Compound  Space group  Case  Functional  Result
Ti3Mo13  Amm2  (010) surface  ML-r2SCAN meta-GGA  adsorption energy of NH3 calculated with the r²SCAN functional -1.12 eV
intermetallic Ni2BePb(203) surface  No. 129  -  an ML model of the study of adsorption in HSE06 (starting from r2SCAN's structures)  HSE06 adsorption energy of CO -1.58 eV
intermetallic Ir6ZnAl5(11-20) surface  No. 164  -  ML-RPBE  ΔE_ads(OH) at the RPBE level -0.25 eV
Sr3Y3As2O4  C2/m  (11-2) surface  ML-RPBE  ΔE_ads(OH) at the RPBE level -2.19 eV
calcium copper tin antimonide Ca2Cu4SnSb3  No. 115  (112) slab  ML-RPBE  RPBE-calculated hydrogen adsorption energy ΔE_H* -0.11 eV
intermetallic Bi2ZnPt5(041) surface  No. 55  -  ML-RPBE  ΔE_ads(CO) at the RPBE level -1.32 eV
Cd3Ga2Cu3SiPt11(101) surface  No. 139  -  ML-r2SCAN meta-GGA  adsorption energy of H2O calculated with the r²SCAN functional -0.60 eV
Na2Ge2B9  Cmcm  (041) surface  an ML model of the study of adsorption in HSE06 (starting from r2SCAN's structures)  ΔE_S* (HSE06) -1.98 eV
intermetallic HfZrAgCs3(001) surface  No. 129  -  ML-RPBE  RPBE-calculated hydrogen adsorption energy ΔE_H* -0.13 eV
ordered FeGa0.5Al0.5(110) surface  No. 225  -  ML-r2SCAN meta-GGA  energy of fluorine adsorption with the regularized-restored SCAN (r²SCAN) functional -0.99 eV
AgMg2AlS4  I-42m  (102) surface  an ML model of the study of adsorption in HSE06+D4 (starting from r2SCAN's structures)  HSE06-D4 Ead of N 1.71 eV
intermetallic Ni3Cu4Zn2(100) surface  No. 12  -  an ML model of the study of adsorption in HSE06 (starting from r2SCAN's structures)  HSE06 adsorption energy of OH -0.14 eV
lithium magnesium cobalt oxide LiMg2CoO4  No. 65  (021) slab  ML-RPBE  RPBE-calculated hydrogen adsorption energy ΔE_H* -0.25 eV
SiAg2BPt8  P-1  (1-31) surface  ML-r2SCAN meta-GGA  energy of oxygen adsorption with the regularized-restored SCAN (r²SCAN) functional 0.12 eV
AuScS2  P2/c  (010) surface  ML-RPBE  RPBE-calculated hydrogen adsorption energy ΔE_H* 1.02 eV
intermetallic RuIr4Y6(001) surface  No. 121  -  ML-RPBE  RPBE-calculated nitrogen adsorption energy ΔE_N* -0.87 eV